ML estimates (not simulated directly):

ML-HSE predicts that Ca_{Sr} in tetragonal SrZnPF (space group P4/nmm) (remark: further charges may be stable) has a donor level (1+/0) above Ev of 0.01 eV.